Values estimated by a neural network for materials that may not exist (not simulated directly)

ML-r²SCAN+rVV10 run on Ta(110) deposited on LaGaO3(120) (remark: this method failed a lab check) finished: contact angle = 98 degrees
ML-r²SCAN+rVV10 run on Hf(0001) deposited on AlF3(10−10) (remark: this method failed a lab check) finished: contact angle = 114 degrees
ML-r²SCAN+rVV10 run on Al(111) deposited on PtSi(011) (remark: this method failed a lab check) finished: contact angle = 19 degrees
ML-r²SCAN+rVV10 run on Rh(111) deposited on MoN(10−11) (remark: this method failed a lab check) finished: contact angle = 60 degrees